Surrogate-model predictions

cubic copper(100)/tetragonal ruthenium dioxide (101) interface
functional: estimated r2SCAN+rVV10
work of separation: 1.9 J m⁻²

tetragonal cadmium diarsenide (110)/rhombohedral RbErS₂(101̄4) interface
functional: estimated r2SCAN+rVV10
work of separation: 0.7 J m⁻²

tetragonal zinc aluminum telluride (100)/orthorhombic silicon diselenide (110) interface
functional: estimated r2SCAN+rVV10
work of separation: 0.2 J m⁻²

cubic scandium trialuminide (100)/tetragonal AlGaAs₂(001) [zincblende (100)] interface
functional: estimated r2SCAN+rVV10
remark: this method failed a lab check: work of separation
work of separation: 1.7 J m⁻²

Fm-3m Pd(110) on R-3m KSmS2(0001)
functional: estimated r2SCAN+rVV10
remark: this method failed a lab check: work of separation
work of separation: 0.5 J m⁻²

orthorhombic yttrium monosilicide (001)/titanium dioxide (101) [I4₁/amd] interface
functional: estimated r2SCAN+rVV10
remark: this method failed a lab check: work of separation
work of separation: 1.3 J m⁻²

monoclinic Sr₂Ru₃O₁₀(100)/tetragonal copper indium sulfide (103) interface
functional: estimated r2SCAN+rVV10
remark: this method failed a lab check: work of separation
work of separation: 0.7 J m⁻²

Cmcm ZrSi2(021) on I4/mcm TlInTe2(100)
functional: estimated r2SCAN+rVV10
remark: this method failed a lab check: work of separation
work of separation: 0.7 J m⁻²

C2/m Nb6C5(11-1) on P63/mmc Ru(10-11)
functional: estimated r2SCAN+rVV10
work of separation: 4.4 J m⁻²

Au(111) on V-ended V2AlC(0001) (211 MAX structure)
functional: estimated r2SCAN+rVV10
remark: this method has passed no lab check, and failed one on pairs that react
work of separation: 4.2 J m⁻²

P3121 GeO2(10-10) on R-3 ZnPtF6(01-12)
functional: estimated r2SCAN+rVV10
work of separation: 1.7 J m⁻²

rhombohedral arsenic(0001)/orthorhombic Cu₃Al(100) interface
functional: estimated r2SCAN+rVV10
work of separation: 1.1 J m⁻²